Neural-network predictions for materials that may not exist (not simulated directly)

We ran ML-r2SCAN meta-GGA on BaZn6SnW2N10 in P2/c and found that its total (electronic + ionic) dielectric constant is 17.
We ran ML-r2SCAN meta-GGA on In2 P1 Sb1 in Pna2₁, #33 and found that its mean κ_lat at room temperature with no phonon–isotope scattering (r2SCAN phonon BTE) is 13 W m-1 K-1.
We ran ML-r2SCAN meta-GGA on Au1 Yb2 in Pnma, #62 and found that its bulk elastic modulus is 46 GPa.
When B2 Mo4 Sn1 Sr1 in P4/mmm, #123 is calculated with ML-r2SCAN meta-GGA, the bulk elastic modulus is 119 GPa.
We ran ML-r2SCAN+rVV10 on monolayer GaTe on Ag(100) and found that its work per unit area to rigidly separate the interface is 0.6 J/m2.
When Ag1 Ga2 Ge1 in Cm, #8 is calculated with ML-r2SCAN meta-GGA, the heat of formation is 0.1 eV/atom.
We ran ML-r2SCAN meta-GGA on amorphous HfO₂ with a crystalline TaAlC₂ metal gate (remark: a learned potential made the glass) and found that its unrelaxed Wad is 2.1 J/m2.
We ran ML-r2SCAN meta-GGA on β-lithium hexafluorogallate (at 300 K) and found that its isotopically pure lattice thermal conductivity is 2.4 W m-1 K-1.
We ran ML-HSE06 hybrid DFT on Se3 Sn1 Ti1(101) surface in Pnma, #62 (from the bulk band edges) and found that its ionisation energy is 4.8 eV.
When cubic NaCl(100) on a cubic PbTiO₃(100) substrate, lattice match 2 is calculated with ML-r2SCAN+rVV10 with HSE06 band edges, the valence-band edge of NaCl above that of PbTiO₃ is -1.0 eV.
When Pr7Ni3 in P63mc is calculated with ML-r2SCAN meta-GGA, the ρ(300 K) is 300 μΩ-cm.
We ran ML-HSE06 with spin–orbit coupling on In0.625Al0.375As/Al0.4375Ga0.5625As0.0625Sb0.9375 on GaSb(001) (remark: this method failed a lab check) and found that its valence-band edge of In₀.₆₂₅Al₀.₃₇₅As above that of Al₀.₄₃₇₅Ga₀.₅₆₂₅As₀.₀₆₂₅Sb₀.₉₃₇₅ is -0.5 eV.
When amorphous Al56Si44 oxynitride with 24% N is calculated with ML-r2SCAN+rVV10 (remark: a learned potential made the glass), the E_form is -2.6 eV/atom.
We ran ML-r2SCAN meta-GGA on (ZrO₂)₀.₉₂(TiO₂)₀.₀₈ glass (remark: a learned potential made the glass) and found that its static dielectric constant ε0 is 24.
When Ca2 O4 Os1(131) surface in Cmc2₁, #36 is calculated with ML-r2SCAN meta-GGA, the γ_surf is 1.2 J/m2.
When YO₀.₇₅N₀.₅ glass is calculated with ML-r2SCAN+rVV10 (remark: a learned potential made the glass), the modulus of elasticity is 103 GPa.